Estimates for ideal, clean interfaces

formula, method, remark, result
WP2(111) with a VN(100) overlayer, surrogate r2SCAN+rVV10, -, work per unit area to separate the interface into two free surfaces 1.8 J m-2
MnAl(001) with a TiAlN2(110) [rock salt (100)] overlayer, surrogate r2SCAN+rVV10, -, work per unit area to separate the interface into two free surfaces 2.3 J m-2
YPt3(111) with a Bi(0001) overlayer, surrogate r2SCAN+rVV10, -, work per unit area to separate the interface into two free surfaces 1.7 J m-2
Na(110) on V2C(110) (ζ-Fe2N structure), surrogate r2SCAN+rVV10, "this method has passed no lab check, and failed one on pairs that react", reversible work per unit area to separate the interface into two free surfaces 1.3 J m-2
Pnma Cr3C(010) on Im-3m W(110), surrogate r2SCAN+rVV10, -, work per unit area to separate the interface into two free surfaces 6.2 J m-2
Cu2CdGeTe4(001) with a CuAlTe2(001) overlayer, surrogate r2SCAN+rVV10, -, work per unit area to separate the interface into two free surfaces 0.6 J m-2
V(100) with a Th(100) overlayer, surrogate r2SCAN+rVV10, -, work per unit area to separate the interface into two free surfaces 2.7 J m-2
BaS3(100) with a ScGe(111) overlayer, surrogate r2SCAN+rVV10, this method failed a lab check: work of separation, work per unit area to separate the interface into two free surfaces 1.6 J m-2